Predictions of a model fitted to DFT for possibly hypothetical materials (not calculations).

Formula; Space group; Theory; Result
Cd3Bi3AtBr2O6; P21212; ML-r²SCAN+SOC; electronic band gap at the r2SCAN+SOC level 1.6 eV
ZnZr3Ir4; Cmmm; ML-r2SCAN; longitudinal elastic wave velocity (vl) 4.6 km s⁻¹
Sr3MgGeN4; Pnna; ML-HSE06; αe 20 Å³ per formula unit
Mn4Mo5O17; C2/c; ML-r2SCAN; bulk modulus 111 GPa
Mg4Sc3Sn9; P3m1; ML-r2SCAN; ratio of absorption cross-section to particle volume for a small sphere suspended in water at wavelengths of 700 to 1350 nm 3.7 μm²/μm³
HgIn2O4; Fd-3m; ML-r2SCAN; αe 14 Å³ per formula unit
SrMgBiSbO6; P222; ML-r²SCAN shifted to the HSE06 gap+SOC; lowest photon energy with direct absorption coefficient α_dir ≥ 10 μm⁻¹ 4.1 eV
CaGa2As2; R-3m; ML-r²SCAN+rVV10; vib. free energy (298 K) -23 meV atom⁻¹